Estimates, from a fitted model

# ML-estimated bulk modulus B [gigapascals]; ML-estimated formation energy [eV/atom]; ML-estimated volume per atom V₀ [Å³]; ML-estimated room-temperature thermal conductivity [W/m·K]; ML-estimated melting point [kelvin]
Ru2FeSeO6, 133, -1.2, 11.57, 3.61, 1300
SiGeSb, 45.6, -0.02, 24.9, 12.0, 877
Sn2CdEu2 (P6_3/mmc), 40.9, -0.69, 29.5, 2.17, 1227
Mg0.74Fe0.26O, 159, -2.7, 9.62, 10.1, 2258
Ge4Pd15 (I-43d), 173, -0.42, 14.61, 20.1, 1369
ScTiNC, 217, -1.5, 11.03, 25.5, 2798
CaIn6 (Pm-3m), 40.9, -0.24, 26.3, 36.1, 652
CeScS3, 85, -2.3, 21.7, 1.45, 1901